{"compound": "orthorhombic MgGeN₂(010)/cubic InAs(110) junction", "method": "ML-r2SCAN+rVV10", "shortest distance across the interface [Å]": 2.08}
{"compound": "TeAu₈In₂", "space_group": "P31m, no. 157", "method": "ML-r2SCAN meta-GGA", "imaginary permittivity ε″ at 633 nm": 19.4}